compound	symmetry	functional	bulk modulus B0 [GPa]
Cu2AuVTe4	No. 111	ML-r2SCAN+rVV10	35.6
AgGeSbSe3	No. 14	ML-r2SCAN+rVV10	25.5
Sr2ZnCu2WS2O5	No. 139	ML-r2SCAN meta-GGA	101
Cd16Ga8TaNb7O48	No. 156	ML-r2SCAN meta-GGA	180
ScZnTa	P63/mmc	ML-r2SCAN meta-GGA	119
BIn3O6	No. 206	ML-r2SCAN meta-GGA	176
Mn5O6(SO3)2	No. 2	ML-r2SCAN+U+rVV10	68
La5PtAu4	No. 123	ML-r2SCAN meta-GGA	76